Machine-learning estimates, not calculations

{"formula": "HfO2", "sg": "Pca21", "case": "single Te atom replacing O paired with the Ti_Hf substitutional defect at nearest-neighbour distance", "xc": "ML-HSE06", "remark": "shallow levels aren't counted", "thermodynamic charge transition level (-1/-2) from the valence band [eV]": 5.16}